Source of all values: a machine-learned model estimating the named method's output, not calculations or measurements. Some random noise has been added.

With surrogate HSE06, the binding energy of the complex (positive = bound) for neutral defects for C on O's site next to Mg on La's site in rhombohedral LaAlO3 (R-3c) is 0.4 eV.
Surrogate HSE06 predicts the binding energy (positive if they attract) (between neutral defects) for the (B_i + Cd_Ga) complex in gallium(III) antimonide (GaSb) to be 1.1 eV.
For the binding energy Eb (energy cost of separating the pair) for neutral defects for a defect pair of the Mo interstitial and a missing Ga atom (Moᵢ–v_Ga) in gallium antimonide, the surrogate HSE06 value is about 2.5 eV.
The table lists the surrogate HSE06 binding energy of the complex for neutral pair from neutral constituents (positive if bound) for the complex formed by interstitial hydrogen and zinc-site carbon in cubic zinc telluride as 3.1 eV.
Our surrogate HSE06 estimate of the binding energy (positive if bound) for neutral defects for the complex formed by Pt at the Zn position and a vacant Zn site in zinc oxide is 2.57 eV.
